film of Bi(0001) on rock salt-type CaO(001) | ML-r²SCAN+rVV10 with HSE06 band edges | electron barrier 3.65 eV
OsO2 contact to AlN(0001) | ML-r²SCAN with HSE06 band edges (remark: this method failed a lab check) | electron barrier 3.79 eV
interface of NaNbO3 with BiYO3 on a (001) BaHf0.75Sn0.25O3 substrate | an ML model of a dielectric-dependent hybrid + SOC (remark: this method failed a lab check) | electron barrier from the first layer into the second 1.42 eV
monoclinic ordered K0.5Na1.5Si2O5 (C2/m) | ML-r²SCAN+rVV10 | bulk modulus 54 GPa